According to ML-r2SCANh, Al₂Te₃ in Cc (remark: without LO-TO splitting) has a highest optical phonon frequency at Γ of 365 cm⁻¹. According to ML-r²SCAN, PdY2 in Fm-3m (remark: without LO-TO splitting) has a highest optical phonon frequency at Γ of 138 cm⁻¹. At the ML-r²SCAN level, YAl₇N₈ in Cm (remark: without LO-TO splitting) shows a highest optical phonon frequency at Γ of 795 cm⁻¹. At the ML-r²SCAN level, Ga12Ge4S2O29 in P63mc (remark: without LO-TO splitting) shows a highest optical phonon frequency at Γ of 1001 cm⁻¹. At the ML-r2SCAN+rVV10 level, HgInPSe in R3m (remark: without LO-TO splitting) shows a highest optical phonon frequency at Γ of 306 cm⁻¹. According to ML-r2SCAN+U+rVV10, PbFe₃(P₂O₇)₂ in P2/m (remark: without LO-TO splitting) has a highest optical phonon frequency at Γ of 1213 cm⁻¹. At the ML-HSE06 level, LiCe₂NbO₆ in P2₁/c (remark: without LO-TO splitting) shows a highest optical phonon frequency at Γ of 723 cm⁻¹. According to ML-r²SCAN, Nb₆N₅ in Pmn2₁ (remark: without LO-TO splitting) has a highest optical phonon frequency at Γ of 641 cm⁻¹.